According to ML-r2SCAN with HSE06 band edges, Si on V's site in CuVO3 (space group R-3) (remark: further charges may be stable) has a (-/0) charge transition level above the VBM of 0.16 eV.